Properties predicted by machine learning for real and hypothetical materials

When cesium nickel bromide(11-22) (space group P6₃/mmc) is calculated with ML-r²SCAN+rVV10, the ionization potential is 5.8 eV. We ran ML-r²SCAN+rVV10 on Sr₄In₂Te₂Se₅(100) (space group P4/mbm) and found that its ionization potential is 5.2 eV. We ran ML-r2SCAN on the (111) surface of K2BaOsO5 (space group P2/m) and found that its ionization potential is 3.0 eV. We ran ML-r²SCAN+U on SrMnO₂(100) (space group C2/m) and found that its ionization potential is 3.3 eV. We ran ML-r2SCAN on anti-bixbyite magnesium arsenide(111) and found that its ionization potential is 4.5 eV. We ran ML-r2SCAN on the (103) surface of MgCa2O3 (space group Immm) and found that its ionization potential is 4.3 eV. We ran ML-r2SCAN on ordered Hg₀.₂₅Cd₀.₇₅S(010) (space group Pmn2₁) and found that its ionization potential is 6.1 eV. We ran ML-r2SCAN on the (01-12) surface of Th5N4H8 (space group R-3m) and found that its ionization potential is 3.9 eV. We ran ML-r2SCAN on the (011) surface of ZnTaO3 (space group P-1) and found that its ionization potential is 6.2 eV. When ordered CdSb₀.₅As₀.₅(001) (space group P2₁2₁2₁) is calculated with ML-r²SCAN+rVV10, the ionization potential is 4.7 eV. We ran ML-r2SCAN on the (001) surface of NaBeN (space group P21/c) and found that its ionization potential is 2.3 eV. When Tl₃MgCl₅(311) (space group C2/m) is calculated with ML-r²SCAN+rVV10, the ionization potential is 6.4 eV. When the (001) surface of AcGe2Te6At3Pb4 (space group P21) is calculated with ML-r²SCAN+rVV10, the ionization potential is 5.1 eV. When ZrRhAs(110) (space group F-43m) is calculated with ML-r2SCAN, the ionization potential is 3.9 eV. We ran ML-r2SCAN on Sn₃SiO₅(010) (space group Cc) and found that its ionization potential is 5.2 eV. When RbB₄CN₃(0001) (space group P6₃/mmc) is calculated with ML-r2SCAN, the ionization potential is 1.2 eV.